Machine-learned estimates follow: all values approximate what the named method would give, and none is a calculation or measurement. Some random noise has been added.

Checked the ML-predicted HSE06 pair binding energy (energy of the isolated neutral defects minus that of the neutral pair) for the first-neighbour pair formed by Ni on the Si sublattice and a single Al interstitial in SiGe, ordered as zinc blende (the real alloy is random) and got 2.8 eV.
The ML-predicted HSE06 cluster binding energy (isolated neutral vacancy and dopants minus the neutral cluster) for the MgAlV cluster in Ge (Fd-3m) is 2.35 eV.
For the incremental binding energy (separate cluster and interstitial minus the combined complex, all neutral) for Ni at an interstitial site held at a vacancy decorated with three Al on adjacent substitutional sites in Si (Fd-3m), the ML-predicted HSE06 value is about 1.8 eV.
The ML-predicted HSE06 result for the incremental binding energy (separate cluster and interstitial minus the combined complex, all neutral) of the Ti_i defect attached to a vacancy with three B on neighbouring lattice sites in silicon is 3.79 eV.
Modelling a single Nb interstitial attached to a monovacancy with three As substituted in its first shell in silicon with ML-predicted HSE06, one finds that the interstitial detachment energy (cost of moving the added interstitial far from the cluster, all species neutral) is about 2.1 eV.
The short answer is that the ML-predicted HSE06 sequential binding energy (energy with which the preformed neutral cluster holds one further neutral interstitial) for an extra W atom between lattice sites trapped by a complex of one vacancy and four S on adjoining lattice sites in germanium is 2.3 eV.
ML-predicted HSE06 puts the interstitial trapping energy for an extra F atom between lattice sites bound to the Ge4V complex in Si (Fd-3m) (remark: all defects neutral) at about 2.0 eV.
The pair binding energy obtained with ML-predicted HSE06 for Ni on the Ge sublattice in the first coordination shell of Bi substituting for Ge in SiGe (remark: all defects neutral) is 1.23 eV.
[ML-predicted HSE06] The defect-pair binding energy for interstitial Ta and interstitial B in adjacent positions in the SiGe, ordered as zinc blende (the real alloy is random) lattice (remark: all defects neutral) is 1.5 eV.
Next is Re at a site normally held by Si directly beside Y occupying one Si site in silicon, where ML-predicted HSE06 puts the defect binding energy (pair and separate parts all uncharged, positive means bound) at 2.2 eV.
For the dopant-decorated vacancy Ga2N2V in Si, the overall cluster binding energy (all species neutral, positive when more stable than the fully separated parts) expected from ML-predicted HSE06 is 7.20 eV.
In the case of a defect pair in SiGe (F-43m) with substitutional Li on the Ge site next to Sb at a site normally held by Ge, the neutral-state binding energy from ML-predicted HSE06 is about 1.01 eV.
